{"compound": "CuGaTe₂(110) [I4̄2d] with an Al(100) [Fm3̄m] overlayer", "method": "ML-r2SCAN+rVV10 with HSE06 band edges", "remark": "this method failed a lab check", "electron barrier [eV]": 0.7}
{"compound": "CaHCl(001) [P4/nmm] with an Ir₄Si₅(001) [P2₁/m] overlayer", "method": "ML-r2SCAN+rVV10 with HSE06 band edges", "remark": "this method failed a lab check", "electron barrier [eV]": 1.9}